Properties predicted by machine learning for known or invented materials (not calculations).

formula & space group & case & method & remark & trap level Et − Ev (0/−1) [eV] \\
\hline
LiThAgAs2 & #156 & Ag-site Dy & ML-r2SCAN with HSE06 band edges & further charges may be stable; 4f levels left out & 1.35 \\
CuZn2GaTe4 & P21/m & Cu vacancy & ML-DD-RSH-CAM & further charges may be stable & 0.02 \\
NaInTe2 & #122 & antisite Na on the In sublattice & ML-r2SCAN+rVV10 with HSE06 band edges & further charges may be stable & 0.56 \\
ordered SrZr0.5Ti0.5O3 & #225 & O-site P & ML-HSE06 & further charges may be stable & 2.63 \\